{"compound": "β-Ga1.25Al0.75O3/β-Al0.75In0.5Ga0.75O3 heterojunction, strained to β-Al1.5In0.5O3 (−201)", "method": "an ML model of a dielectric-dependent hybrid with spin–orbit coupling", "remark": "this method failed a lab check", "Ev(β-Al0.75Ga1.25O3) - Ev(β-Al0.75In0.5Ga0.75O3) [eV]": -0.40}
{"compound": "La0.5Bi0.5ScO3/SrZr0.75Hf0.25O3 on BaSnO3(001)", "method": "an ML model of a dielectric-dependent hybrid with spin–orbit coupling", "remark": "this method failed a lab check", "Ev(La0.5Bi0.5ScO3) - Ev(SrZr0.75Hf0.25O3) [eV]": 1.09}
{"compound": "AgTaO3/SrSnO3 on GdScO3(001)", "method": "an ML model of a dielectric-dependent hybrid with spin–orbit coupling", "remark": "this method failed a lab check", "Ev(AgTaO3) - Ev(SrSnO3) [eV]": 1.23}
{"compound": "β-Al0.75In0.5Ga0.75O3/β-Al1.25In0.25Ga0.5O3 heterojunction, strained to β-AlGaO3 (010)", "method": "an ML model of a dielectric-dependent hybrid with spin–orbit coupling", "remark": "this method failed a lab check", "Ev(β-Al0.75In0.5Ga0.75O3) - Ev(β-Al1.25In0.25Ga0.5O3) [eV]": 0.25}
{"compound": "LaGaO3/NaSbO3 heterojunction, strained to LaAl0.75Sc0.25O3 (001)", "method": "an ML model of a dielectric-dependent hybrid with spin–orbit coupling", "remark": "this method failed a lab check", "Ev(LaGaO3) - Ev(NaSbO3) [eV]": 0.76}
{"compound": "β-Al0.25In0.5Ga1.25O3/β-Ga1.25Al0.75O3 heterojunction, strained to β-AlIn0.25Ga0.75O3 (001)", "method": "an ML model of a dielectric-dependent hybrid with spin–orbit coupling", "remark": "this method failed a lab check", "Ev(β-Al0.25In0.5Ga1.25O3) - Ev(β-Al0.75Ga1.25O3) [eV]": 0.26}
{"compound": "KNbO3/SrHf0.25Zr0.75O3 heterojunction, strained to NdYO3 (001)", "method": "an ML model of a dielectric-dependent hybrid with spin–orbit coupling", "remark": "this method failed a lab check", "Ev(KNbO3) - Ev(SrZr0.75Hf0.25O3) [eV]": 0.71}
{"compound": "PbTiO3/KTa0.75Nb0.25O3 on LSAT(001)", "method": "an ML model of a dielectric-dependent hybrid with spin–orbit coupling", "remark": "this method failed a lab check", "Ev(PbTiO3) - Ev(KTa0.75Nb0.25O3) [eV]": 1.42}
{"compound": "CaSn0.25Zr0.75O3/SrSnO3 heterojunction, strained to AgNbO3 (001)", "method": "an ML model of a dielectric-dependent hybrid with spin–orbit coupling", "remark": "this method failed a lab check", "Ev(CaZr0.75Sn0.25O3) - Ev(SrSnO3) [eV]": 0.25}
{"compound": "LaLu0.25Al0.75O3/KNbO3 heterojunction, strained to LaScO3 (001)", "method": "an ML model of a dielectric-dependent hybrid with spin–orbit coupling", "remark": "this method failed a lab check", "Ev(LaAl0.75Lu0.25O3) - Ev(KNbO3) [eV]": 0.01}
{"compound": "BiAlO3/KSb0.5Nb0.5O3 heterojunction, strained to Ba0.5Ca0.5GeO3 (001)", "method": "an ML model of a dielectric-dependent hybrid with spin–orbit coupling", "remark": "this method failed a lab check", "Ev(BiAlO3) - Ev(KNb0.5Sb0.5O3) [eV]": 1.17}
{"compound": "β-Al1.5In0.25Ga0.25O3/β-Al1.25In0.5Ga0.25O3 heterojunction, strained to β-Ga2O3 (001)", "method": "an ML model of a dielectric-dependent hybrid with spin–orbit coupling", "remark": "this method failed a lab check", "Ev(β-Al1.5In0.25Ga0.25O3) - Ev(β-Al1.25In0.5Ga0.25O3) [eV]": -0.19}
{"compound": "Sr0.5Pb0.5Hf0.25Ti0.75O3/Ba0.5Sr0.5HfO3 on PrScO3(001)", "method": "an ML model of a dielectric-dependent hybrid with spin–orbit coupling", "remark": "this method failed a lab check", "Ev(Sr0.5Pb0.5Hf0.25Ti0.75O3) - Ev(Ba0.5Sr0.5HfO3) [eV]": 1.33}
{"compound": "Y0.5La0.5ScO3/CaHfO3 heterojunction, strained to LaInO3 (001)", "method": "an ML model of a dielectric-dependent hybrid with spin–orbit coupling", "remark": "this method failed a lab check", "Ev(La0.5Y0.5ScO3) - Ev(CaHfO3) [eV]": 0.48}
{"compound": "BiInO3/Ca0.5Ba0.5SnO3 heterojunction, strained to Ba0.5Ca0.5SnO3 (001)", "method": "an ML model of a dielectric-dependent hybrid with spin–orbit coupling", "remark": "this method failed a lab check", "Ev(BiInO3) - Ev(Ba0.5Ca0.5SnO3) [eV]": 1.44}
{"compound": "PbZrO3/SrHfO3 heterojunction, strained to BiScO3 (001)", "method": "an ML model of a dielectric-dependent hybrid with spin–orbit coupling", "remark": "this method failed a lab check", "Ev(PbZrO3) - Ev(SrHfO3) [eV]": 1.30}
{"compound": "β-In0.25Ga1.75O3/β-Al0.25In0.25Ga1.5O3 on β-Al0.5Ga1.5O3(001)", "method": "an ML model of a dielectric-dependent hybrid with spin–orbit coupling", "remark": "this method failed a lab check", "Ev(β-In0.25Ga1.75O3) - Ev(β-Al0.25In0.25Ga1.5O3) [eV]": 0.00}
{"compound": "PbTiO3/Ba0.5Sr0.5Hf0.75Ti0.25O3 heterojunction, strained to YScO3 (001)", "method": "an ML model of a dielectric-dependent hybrid with spin–orbit coupling", "remark": "this method failed a lab check", "Ev(PbTiO3) - Ev(Ba0.5Sr0.5Hf0.75Ti0.25O3) [eV]": 1.41}
{"compound": "β-Ga0.75Al1.25O3/β-Ga1.5Al0.5O3 heterojunction, strained to β-Al0.75Ga1.25O3 (001)", "method": "an ML model of a dielectric-dependent hybrid with spin–orbit coupling", "remark": "this method failed a lab check", "Ev(β-Al1.25Ga0.75O3) - Ev(β-Al0.5Ga1.5O3) [eV]": -0.21}
{"compound": "Ca0.5Sr0.5SnO3/Y0.5La0.5ScO3 heterojunction, strained to NaTaO3 (001)", "method": "an ML model of a dielectric-dependent hybrid with spin–orbit coupling", "remark": "this method failed a lab check", "Ev(Sr0.5Ca0.5SnO3) - Ev(La0.5Y0.5ScO3) [eV]": -0.93}
{"compound": "BaHf0.75Ti0.25O3/PbZrO3 on LaInO3(001)", "method": "an ML model of a dielectric-dependent hybrid with spin–orbit coupling", "remark": "this method failed a lab check", "Ev(BaHf0.75Ti0.25O3) - Ev(PbZrO3) [eV]": -0.93}
{"compound": "SrTiO3/PbZr0.5Sn0.5O3 on Ba0.5Pb0.5Zr0.5Ge0.5O3(001)", "method": "an ML model of a dielectric-dependent hybrid with spin–orbit coupling", "remark": "this method failed a lab check", "Ev(SrTiO3) - Ev(PbZr0.5Sn0.5O3) [eV]": -0.32}
{"compound": "β-In0.5Al1.5O3/β-AlGa0.5In0.5O3 heterojunction, strained to β-Ga2O3 (001)", "method": "an ML model of a dielectric-dependent hybrid with spin–orbit coupling", "remark": "this method failed a lab check", "Ev(β-Al1.5In0.5O3) - Ev(β-AlIn0.5Ga0.5O3) [eV]": -0.31}
{"compound": "BiInO3/CaSnO3 heterojunction, strained to BaTiO3 (001)", "method": "an ML model of a dielectric-dependent hybrid with spin–orbit coupling", "remark": "this method failed a lab check", "Ev(BiInO3) - Ev(CaSnO3) [eV]": 1.56}